Estimates, from a fitted model

# ML-estimated atomic volume [Å³]; ML-estimated θ_D [K]; ML-estimated rigidity [GPa]; ML-estimated enthalpy of formation [eV/atom]; ML-estimated thermal conductivity κ [W/(cm K)]
MgILaNb2O7 15.5, 342, 38.8, -3.0, 0.0163
CsLiTi₀.₉₅Sn₀.₀₅F₆ 15.5, 270, 15.8, -3.4, 0.0139
W₂NaErO₈ (C2/m, No. 12) 12.4, 326, 40.9, -2.7, 0.0273
InBaPO₄F₂ 13.8, 349, 35.5, -2.9, 0.0206
HfTbGe (P4/nmm, No. 129) 23, 264, 50, -0.78, 0.093
Eu2CoH6 11.1, 342, 33.3, -0.58, 0.0428
HoCsSe₂ 32, 204, 23.6, -2.0, 0.0164
Sr6Ca2Ir3TaO18 13.4, 388, 52, -2.5, 0.0192